Estimates for ideal, clean interfaces

Within estimated r2SCAN+rVV10, a TiO(20-1) (C2/m)/TiRu(100) (Pm-3m) junction is found to have a W_sep of 3.54 J/m².